Co(0001)–β-silicon nitride-structured Si3N4(0001) interface / ML-r²SCAN+rVV10 (remark: this method failed a lab check) / ideal work of separation (W_sep) 2.44 J/m2
Rh(001) on MgSiN2(010) (β-NaFeO2 structure) / ML-r²SCAN+rVV10 (remark: this method failed a lab check) / ideal work of separation (W_sep) 2.51 J/m2
Ru(0001)–Ca-terminated CaTiO3(010) interface / ML-r²SCAN+rVV10 (remark: this method failed a lab check) / ideal work of separation (W_sep) 1.14 J/m2
CoAl(110) on InTaO4(010) (wolframite structure) / ML-r²SCAN+rVV10 (remark: this method failed a lab check) / ideal work of separation (W_sep) 1.68 J/m2
RuAl(110)–WB(112) interface / ML-r²SCAN+rVV10 (remark: this method failed a lab check) / ideal work of separation (W_sep) 4.40 J/m2
Ba(110)–VC(110) interface / ML-r²SCAN+rVV10 (remark: this method failed a lab check) / ideal work of separation (W_sep) 2.52 J/m2
Co(0001)–YB6(111) interface / ML-r²SCAN+rVV10 (remark: this method failed a lab check) / ideal work of separation (W_sep) 2.84 J/m2
In(101)–LaGaO3(010) interface / ML-r²SCAN+rVV10 (remark: this method failed a lab check) / ideal work of separation (W_sep) 1.67 J/m2
Pb(111)–YAlO3(010) interface / ML-r²SCAN+rVV10 (remark: this method failed a lab check) / ideal work of separation (W_sep) 1.20 J/m2
Cu(111) on ZrO2(110) (polar orthorhombic hafnia structure) / ML-r²SCAN+rVV10 (remark: this method failed a lab check) / ideal work of separation (W_sep) 1.30 J/m2
Sn(100)–corundum-structured In2O3(0001) interface / ML-r²SCAN+rVV10 (remark: this method failed a lab check) / ideal work of separation (W_sep) 1.02 J/m2
Cr(110)–HfSi2(101) interface / ML-r²SCAN+rVV10 (remark: this method failed a lab check) / ideal work of separation (W_sep) 3.76 J/m2